Machine-learning estimates, not calculations

Y at a site normally held by Ga paired with the H_i defect at nearest-neighbour distance in hexagonal GaN was studied in ML-estimated HSE06, where its reaction energy gain for Y_Ga(0) + H_i(+1) → Y_Ga–H_i(+1) equals 0.54 eV.

Sc replacing a Hf atom next to an extra, interstitial K atom in baddeleyite-type HfO2 was studied in ML-estimated HSE06 (remark: shallow levels aren't counted), where its ε(+1/0) − E_V equals 0.36 eV.

Within surrogate HSE06, the 1NN complex of one Sc atom in place of a host Si atom with an extra Ni atom between lattice sites in 4H-SiC is found to have a binding energy with the Fermi level at the conduction band's bottom of 0.35 eV.

Within ML-predicted HSE06, the Lu_Zr-Co_i pair in Hf0.5Zr0.5O2 in hafnia's polar orthorhombic form, with Hf and Zr in alternate (001) planes is found to have a binding energy (positive if they attract) (Lu_Zr(-1) + Co_i(-1) → Lu_Zr–Co_i(-2)) of 0.08 eV.

Within surrogate HSE06, the Be_Zr-C_O complex in monoclinic ZrO2 (space group P21/c) is found to have a fixed-charge binding energy for Be_Zr(0) + C_O(+6) → Be_Zr–C_O(+6) of 2.86 eV.

Within ML-HSE06, Cu on Si's site next to interstitial Li in alpha-quartz SiO2 is found to have a pair binding energy (Cu_Si(-3) + Li_i(+1) → Cu_Si–Li_i(-2)) of 3.65 eV.

Migration of interstitial phosphorus in WSe2 (space group P63/mmc) (bulk 2H, charge +1) was studied in estimated HSE06, where its migration barrier equals 0.97 eV.

A complex of S on the O site and Sr substituting for Al in α-Al2O3 (space group R-3c) was studied in surrogate HSE06, where its stabilization energy of the pair in S_O(+2) + Sr_Al(+1) → S_O–Sr_Al(+3) equals 3.33 eV.